Q: What does ML-r2SCAN give for LaY3Al2 (Pmc2_1, no. 26)?
A: The enthalpy of formation is -0.31 eV atom⁻¹.

Task: estimate the ML-r2SCAN result for CuInGe (I4mm, no. 107).
Answer: enthalpy of formation 0.15 eV atom⁻¹

Q: What does ML-optB86b-vdW give for BeOsNOF5 (P-1)?
A: The enthalpy of formation is -1.97 eV atom⁻¹.

Q: What does ML-r2SCANh give for Li2BiSbO6 (Pnn2, no. 34)?
A: The enthalpy of formation is -1.55 eV atom⁻¹.

Q: What does ML-r2SCAN give for SrRh2Se4 (Pnma)?
A: The enthalpy of formation is -1.00 eV atom⁻¹.

Task: estimate the ML-r2SCAN+U result for Na2MnGeO4 (Pc, no. 7).
Answer: enthalpy of formation -2.03 eV atom⁻¹

Task: estimate the ML-HSE06 result for Ca4Sb2O (I4/mmm, no. 139).
Answer: enthalpy of formation -1.77 eV atom⁻¹

Q: What does ML-r2SCAN+rVV10 give for TlPuTe2 (R-3m, no. 166)?
A: The enthalpy of formation is -1.06 eV atom⁻¹.

Q: What does ML-r2SCAN give for Li8Mg3Zn3S10 (Pmm2)?
A: The enthalpy of formation is -1.41 eV atom⁻¹.

Task: estimate the ML-r2SCAN result for ScMgPtZn (F-43m, no. 216).
Answer: enthalpy of formation -0.75 eV atom⁻¹

Q: What does ML-r2SCAN+rVV10 give for NaRe4Au2In3 (P4/mmm, no. 123)?
A: The enthalpy of formation is 0.02 eV atom⁻¹.

Q: What does ML-r2SCAN give for Nb12Ni6Pd (Im-3, no. 204)?
A: The enthalpy of formation is -0.12 eV atom⁻¹.

Q: What does ML-r2SCAN+U give for BaHf2Mn4NiO14 (P3m1)?
A: The enthalpy of formation is -2.49 eV atom⁻¹.

Task: estimate the ML-r2SCAN+rVV10 result for Rb3BaCa2Cl9 (P-1, no. 2).
Answer: enthalpy of formation -2.64 eV atom⁻¹

Task: estimate the ML-r2SCAN result for MgRh3Zn4 (P4/mmm, no. 123).
Answer: enthalpy of formation -0.46 eV atom⁻¹

Task: estimate the ML-r2SCAN+rVV10 result for SrIrPd2C (P3, no. 143).
Answer: enthalpy of formation -0.29 eV atom⁻¹

Task: estimate the ML-r2SCAN result for Ca2MnAl2S6 (P6_3/mmc, no. 194).
Answer: enthalpy of formation -1.61 eV atom⁻¹

Task: estimate the ML-r2SCAN+rVV10 result for HgZn3Se8 (R-3).
Answer: enthalpy of formation -0.35 eV atom⁻¹

Q: What does ML-r2SCAN give for BaYRu4As4 (P4/mmm, no. 123)?
A: The enthalpy of formation is -0.81 eV atom⁻¹.

Q: What does ML-PBEsol give for La4Mg6Ge4MoSe12 (C222)?
A: The enthalpy of formation is -1.18 eV atom⁻¹.

Task: estimate the ML-HSE06 result for PtTi2O6 (P2_1/c, no. 14).
Answer: enthalpy of formation -2.27 eV atom⁻¹

Task: estimate the ML-r2SCAN result for NaLaAsH (P4/nmm, no. 129).
Answer: enthalpy of formation -1.04 eV atom⁻¹

Q: What does ML-r2SCAN+rVV10 give for MgSnSe (P3m1, no. 156)?
A: The enthalpy of formation is -0.77 eV atom⁻¹.

Q: What does ML-r2SCAN give for Al15Fe4Au5 (F-43m, no. 216)?
A: The enthalpy of formation is -0.25 eV atom⁻¹.